Estimated by a model fitted to DFT

ML-HSE06 run on 4H-silicon carbide (space group P63mc), nearest-neighbor N_C–S_Si pair finished: binding energy (positive if they attract) (N_C(+1) + S_Si(0) → N_C–S_Si(+1)) = 1.33 eV
ML-predicted HSE06 run on hafnia (HfO2) (space group Pca21), nearest-neighbor Lu_Hf–Zr_Hf pair finished: binding energy (positive if they attract) (Lu_Hf(-1) + Zr_Hf(0) → Lu_Hf–Zr_Hf(-1)) = 0 eV